Rough figures, taken from calculations and perturbed at random

approximate HSE run on alpha-Al2O3 (R-3c), vacancy–La complex (V(O)–La(Al)) finished: E_bind (La(Al)⁰ + V(O)²⁻ -> (La(Al)–V(O))²⁻, energy cost of separating the pair) = 2.27 eV
approximate HSE run on 4H-SiC, Cl–Al complex (Cl(C)–Al(Si)) finished: E_bind (Al(Si)¹⁻ + Cl(C)²⁺ -> (Al(Si)–Cl(C))¹⁺, energy cost of separating the pair) = 1.67 eV
approximate HSE run on monoclinic ZrO2 (P2_1/c), Cl–Al complex (Cl(O)–Al(Zr)) (remark: the host may rearrange around Al_Zr–Cl_O(+4)) finished: ε(4+/0) − Ev = 0.81 eV
approximate HSE run on beta-Si3N4 (P6_3/m), vacancy–Si complex (V(N)–Si(N)) finished: ε(1+/0) − Ev = 1.68 eV
approximate HSE run on Si, B–vacancy pair moving on the Si sublattice, q = -1, unpaired electrons: 2 finished: migration barrier in all three dimensions = 2.56 eV